Please note that all values here are machine-learned estimates of the indicated method's results, not actual calculations or measurements. Some random noise has been added.

Estimated HSE06 predicts the neutral-pair binding energy for substitutional vanadium on the Si site with Li substituting for Si as its nearest neighbour in SiC (F-43m) to be 2.2 eV.
For the total binding energy (energy released on assembling the neutral cluster from isolated neutral defects) of a vacancy decorated with two S and one In on adjacent substitutional sites in Ge, estimated HSE06 yields 5.4 eV.
System: a vacancy with one Bi and one Zn on neighbouring lattice sites in Ge (Fd-3m); functional: estimated HSE06; full dissociation energy (cost of separating the cluster into a vacancy and individual dopants, all neutral): 2.9 eV.
Density functional theory with estimated r2SCAN puts the energy of segregation (dopant at the optimal interface site minus dopant in the semiconductor) for the Yb/Si(111) heterointerface hosting one Cr atom in an interstitial position (remark: an idealized interface) at about -0.9 eV.
Modelling S at an interstitial site located at the Si(001)/amorphous Mg0.8Al0.2O1.1 boundary (remark: an idealized interface; a learned potential made the glass) with estimated r2SCAN, one finds that the segregation energy (dopant energy at the best interface site minus that inside the semiconductor) is about -2.4 eV.
The short answer is that the estimated HSE06 neutral binding energy (referenced to the two isolated neutral defects, positive if pairing is favoured) for Ti at an interstitial site and the C-on-Hf substitution on neighbouring sites in Hf0.5Zr0.5O2 in hafnia's polar orthorhombic form, with Hf and Zr in alternate (001) planes is 3.92 eV.
The estimated HSE06 data give the defect binding energy (pair and separate parts all uncharged, positive means bound) for SiGe (F-43m) containing F at a site normally held by Ge and interstitial Au as nearest neighbours as 3.7 eV.
